Approximate values: calculated results with some random noise added.

In approximate DFT-HSE06, the maximum saddle-point energy of jumps in which the solute moves associated with vacancy-assisted diffusion of substitutional Cl on O sites in bixbyite Sc₂O₃ (Ia3̄, cubic, singly positive) (remark: At the lowest form or the saddle a carrier is only weakly bound, and spreads over much of the supercell) is about 1.64 eV.
The approximate DFT-r2SCAN transition level ε(0/-2) measured from the VBM for an O–Zr defect pair (Oᵢ–Zr_Hf) in monoclinic HfO₂ is about 1.26 eV.
In approximate DFT-r2SCAN, the solute partitioning energy from silicon into Si₀.₇₅Ge₀.₂₅ associated with Li (interstitial) at the boundary between the Si₀.₇₅Ge₀.₂₅ layer and the underlying Si(001) (1.69×10¹⁴ atoms/cm²) (remark: the alloy is an ordered stand-in) is -0.08 eV.
For P3121 Te(10-10) on I-42d MgSiAs2(001), the approximate r2SCAN+rVV10 with HSE06 band edges conduction-band edge of the film above that of the substrate is -0.56 eV.
Q: What is the approximate LDA (VASP, on a learned potential's structure, mesh ang: 32) segregation energy normalized by the number of defects for the Σ = 11 (113) boundary in iridium with silicon segregated to the large-volume substitutional site? A: -0.05 eV.
For a Si–Cl defect pair (Si_Al–Cl_O) in alpha-Al₂O₃, the approximate DFT-r2SCAN transition level ε(+2/0) measured from the VBM is 4.5 eV.
Approximate r2SCAN+rVV10 with HSE06 band edges puts the valence-band edge of the film above that of the substrate for lanthanum oxide (011̄1) [P3̄m1]/tantalum oxynitride (100) [P2₁/c] at about -0.74 eV.
Method: approximate r2SCAN+rVV10 with HSE06 band edges; property: barrier height ΦBp; structure: scandium diboride (0001) [P6/mmm]/ruthenium diarsenide (001) [Pnnm] (remark: this method failed a lab check: a barrier's change between two metals on one substrate); value: 0.46 eV.
Approximate r2SCAN+rVV10 predicts the unrelaxed work of separation W_sep for monolayer α-In2Se3 (octahedral In down) on Bi(0001) to be about 0.0 J/m².
System: trinickel phosphide (110) [I4̄] on top of iron monosilicide (110) [P2₁3] (remark: this method failed a lab check: work of separation); functional: approximate r2SCAN+rVV10; work of separation per unit area: about 3.0 J/m².
